Estimates from a network trained on simulations for known or invented materials

1. Cu7SnBi2B2 (space group Pc): ML-DFT-r2SCAN electronic density of states at the Fermi level N(EF) 0.260 per eV per atom
2. RbKTe2 (space group P-62m): ML-r2SCAN + SOC valence-band spin splitting 0.02 meV
3. Mg3ZrC4 (space group Cmmm): ML-DFT-r2SCAN reflectivity (550 nm) 37.3 %
4. Ga6O (space group P-31m): ML-DFT-r2SCAN gravimetric heat capacity at constant volume (298 K) 0.374 J/g·K